Surrogate-model predictions

crystal; space group; system; method; result
HfZrO4; Pc; Cu on Hf's site next to S on O's site, an ordered alloy; ML-estimated HSE06; complex binding energy (Fermi level at the conduction band minimum, positive if bound) 1.09 eV
diamond-cubic Ge; Fd-3m; Bi on Ge's site next to Ni on Ge's site; estimated HSE06; complex binding energy (Bi_Ge^{1+} + Ni_Ge^{2-} -> (Bi_Ge–Ni_Ge)^{1-}, positive if bound) 0.8 eV
4H-SiC; P63mc; vacancy–K complex (v_Si–K_C); ML-estimated HSE06; complex binding energy (neutral pair from neutral constituents, positive if bound) 6.22 eV
diamond cubic Si; -; Sb–Pd complex (Sb_Si–Pd_Si); ML-estimated HSE06; complex binding energy (Pd_Si^{0} + Sb_Si^{1+} -> (Pd_Si–Sb_Si)^{1+}, positive if bound) 0.23 eV
wurtzite ZnO; P63mc; Ag on Zn's site next to interstitial F; ML-HSE06; complex binding energy (neutral pair from neutral constituents, positive if bound) 0.75 eV
monoclinic HfO2; -; Mn–P complex (Mn_i–P_Hf); ML-HSE06; complex binding energy (P_Hf^{2-} + Mn_i^{1-} -> (P_Hf–Mn_i)^{3-}, positive if bound) 1.49 eV
cubic Y2O3; Ia-3; Fe on Y's site next to Ge on Y's site; surrogate HSE06; complex binding energy (Fe_Y^{1+} + Ge_Y^{1+} -> (Fe_Y–Ge_Y)^{2+}, positive if bound) 0.28 eV
monoclinic ZnGaInO4; P2/m; Si–Mg complex (Si_Ga–Mg_Ga), ordered alloy structure; estimated HSE06; complex binding energy (Mg_Ga^{1-} + Si_Ga^{1+} -> (Mg_Ga–Si_Ga)^{0}, positive if bound) 0.5 eV
monoclinic ZrO2; -; Na–Cu complex (Na_Zr–Cu_Zr); surrogate HSE06; complex binding energy (Cu_Zr^{1+} + Na_Zr^{1-} -> (Cu_Zr–Na_Zr)^{0}, positive if bound) 1.34 eV
β-Ga2O3; C2/m; B on Ga's site next to La on Ga's site; ML-predicted HSE06; complex binding energy (B_Ga^{1+} + La_Ga^{0} -> (B_Ga–La_Ga)^{1+}, positive if bound) 0.83 eV
beta-Si3N4; -; Na–Re complex (Na_i–Re_Si); surrogate HSE06; complex binding energy (neutral pair from neutral constituents, positive if bound) 2.32 eV
θ-Al2O3; C2/m; Hf on Al's site next to interstitial Fe; ML-predicted HSE06; complex binding energy (Hf_Al^{1-} + Fe_i^{0} -> (Hf_Al–Fe_i)^{1-}, positive if bound) 0.94 eV
wurtzite AlN; -; Hf–C complex (Hf_Al–C_Al); ML-predicted HSE06; complex binding energy (C_Al^{3-} + Hf_Al^{1-} -> (C_Al–Hf_Al)^{4-}, positive if bound) 2.67 eV
zinc-blende GaAs; -; Cu–Co complex (Cu_i–Co_i); surrogate HSE06; complex binding energy (neutral pair from neutral constituents, positive if bound) 0.69 eV
cubic C; Fd-3m; Pt–Be complex (Pt_C–Be_C); surrogate HSE06; complex binding energy (Be_C^{2-} + Pt_C^{0} -> (Be_C–Pt_C)^{2-}, positive if bound) 1.46 eV
rutile GeO2; P42/mnm; Si–Se complex (Si_Ge–Se_O); estimated HSE06; complex binding energy (Fermi level in the middle of the gap, positive if bound) -0.11 eV